intermetallic IrPd [Fm-3m] possesses an ML-estimated elastic modulus E of 345 GPa.

Actually the ML-estimated Young modulus of Al3.89C2.35N0.65 is 293 GPa.

We study intermetallic Pt2SnRh, whose ML-estimated Young's modulus is 194 GPa.

CeSb3 (Pm-3m) / ML-estimated Young modulus / 90 GPa

Figure 3. Structure of B3Se, whose ML-estimated Young modulus is 102 GPa.

The accepted ML-estimated Young's modulus E of intermetallic NbAl2 is 278 GPa.

The tabulated ML-estimated Young's modulus of intermetallic Hf0.92Zr0.08In0.94 is 131 GPa.

entry: Ta2AlB (tantalum aluminum boride) | ML-estimated Young modulus | 340 GPa